Surrogate-model predictions

estimated r2SCAN+rVV10 gives Cr(110)/BeO(11−20) (remark: this method failed a lab check: a work of adhesion's change between two substrates) an ideal work of separation (W_sep) of 1.2 J/m^2.
estimated r2SCAN+rVV10 gives Fd-3m Bi2Ir2O7(100) on Pm-3m TlCl(100) (remark: this method failed a lab check: work of separation) a separation work of 0.7 J/m^2.
estimated r2SCAN+rVV10 gives Pm-3m ThRh3(111) on Fm-3m Ba2MgWO6(111) (remark: this method failed a lab check: work of separation) a separation work of 2.1 J/m^2.
estimated r2SCAN+rVV10 predicts that Be(0001)/Ta-terminated Ta2N(0001) (remark: this method has passed no lab check, and failed one on pairs that react) has an ideal work of separation (W_sep) of 4.7 J/m^2.
estimated r2SCAN+rVV10 gives I4_1/amd Mo2N(001) on P3_121 BaZnO2(10-12) (remark: this method failed a lab check: work of separation) a separation work of 1.8 J/m^2.
estimated r2SCAN+rVV10 predicts that R-3m KLuS2(10-14) on F-43m ZnSe(110) has a separation work of 0.6 J/m^2.
estimated r2SCAN+rVV10 predicts that CoAl(110) on LaAlO3(10−10) (rhombohedral perovskite structure) (remark: this method failed a lab check: a work of adhesion's change between two substrates) has an ideal work of separation (W_sep) of 1.1 J/m^2.
estimated r2SCAN+rVV10 gives P-62m Pd2Si(10-10) on P63/m Nb3S4(10-10) a separation work of 1.8 J/m^2.
estimated r2SCAN+rVV10 predicts that R-3m Y2C(0001) on P6/mmm NdGa2(0001) has a separation work of 2.5 J/m^2.
estimated r2SCAN+rVV10 predicts that Pm-3m BaNbO3(110) on Immm LiC(101) (remark: this method failed a lab check: work of separation) has a separation work of 1.3 J/m^2.
estimated r2SCAN+rVV10 gives P-62m Pd2Si(0001) on R-3m Bi3Se4(0001) a separation work of 1.2 J/m^2.
estimated r2SCAN+rVV10 predicts that P4/mbm Mo3B2(100) on P2_13 RhSi(110) has a separation work of 4.3 J/m^2.
estimated r2SCAN+rVV10 predicts that P6_3/mmc PtSb(10-10) on I4/mcm W5Si3(110) has a separation work of 2.6 J/m^2.
estimated r2SCAN+rVV10 gives P4/nmm BaHCl(001) on Fm-3m LiCl(100) a separation work of 0.3 J/m^2.
estimated r2SCAN+rVV10 gives I4/mcm Mo5Si3(100) on Fd-3m LiGa(100) a separation work of 2.9 J/m^2.
estimated r2SCAN+rVV10 gives Pca2_1 ZrO2(110) on Pnnm RuP2(010) a separation work of 1.4 J/m^2.